* Lu2GaSbO7 in Imma: ML-DFT (r2SCAN) electronic permittivity 4.0
* amorphous Si64B27Hf9 oxide: ML-DFT (r2SCAN) (remark: a learned potential made the glass) static dielectric constant 4.4
* P6422 TaSi2(0001) on P63/mmc InSe(0001): ML-r2SCAN+rVV10 with HSE06 band edges (remark: this method failed a lab check) electron barrier -0.1 eV
* Ca2AgBiS4 in Fmm2, (100) face, from the bulk band edges: ML-r2SCAN+rVV10 ionization energy 4.5 eV
* Pt9ZnAl17 in I-4m2: ML-DFT (r2SCAN) plasma frequency 6.0 eV
* ErGa3/SiGe (001): ML-DFT (r2SCAN) interface energy 0.5 J/m²
* MgTe4Ru3S12 in P6_3: ML-r2SCAN+rVV10 electron effective mass 2.0 electron masses
* Ti4GaC2 in Pmma, (110) face: ML-DFT (r2SCAN) work function 3.4 eV
* La3Pd in Cmcm: ML-r2SCAN+rVV10 bulk modulus 37 GPa
* NbBO4 (100)/KZnF3 (110) stack: ML-r2SCAN+rVV10 (remark: this method failed a lab check) work of separation 1.5 J/m²
* Y2Mo3O12 in P-42_1m: ML-DFT (r2SCAN) shear modulus 31 GPa
* NiZr on an amorphous SiO2 substrate: ML-DFT (r2SCAN) (remark: a learned potential made the glass; this method failed a lab check) effective work function 3.7 eV